# Estimates from a network trained on simulations for known or invented materials

Q: What does ML-DFT-r2SCAN give for Ti$_{2}$WGe$_{2}$ in P4/mbm?
A: The plasma energy ħω_p is 2.5 eV.

Q: What does ML-DFT-r2SCAN give for Au$_{8}$Mg in I4/mmm?
A: The plasma energy ħω_p is 7.7 eV.